ML estimates for possibly hypothetical materials (not simulated directly):

ML-r²SCAN+rVV10 with HSE06 band edges run on Fm-3m Pt(111) on I-4 ZnIn2Te4(100) (remark: this method failed a lab check) finished: electron barrier = 1.0 eV
ML-r²SCAN+rVV10 with HSE06 band edges run on Fm-3m PtIn2(111) on R-3m LiRhO2(0001) (remark: this method failed a lab check) finished: electron barrier = 1.5 eV
ML-r²SCAN+rVV10 with HSE06 band edges run on Co2B(101) deposited on GaF3(10-14), coincidence cell 4 (remark: this method failed a lab check) finished: electron barrier = 2.1 eV
ML-r²SCAN+rVV10 with HSE06 band edges run on Ta5B6(010) deposited on NaI(100) (remark: this method failed a lab check) finished: electron barrier = 1.6 eV
ML-r²SCAN+rVV10 with HSE06 band edges run on LaBi(100) deposited on BaCu2O2(112) (remark: this method failed a lab check) finished: electron barrier = 0.6 eV
ML-r²SCAN+rVV10 with HSE06 band edges run on CoGe(110) deposited on InAs(111)A (remark: this method failed a lab check) finished: electron barrier = -0.1 eV
ML-r²SCAN+rVV10 with HSE06 band edges run on hexagonal C(0001) deposited on trigonal La2O3(0001) (remark: this method failed a lab check) finished: electron barrier = 3.6 eV
ML-r²SCAN+rVV10 with HSE06 band edges run on SrRuO3(010) deposited on MgSb2O6(001), coincidence cell 2 (remark: this method failed a lab check) finished: electron barrier = 0.8 eV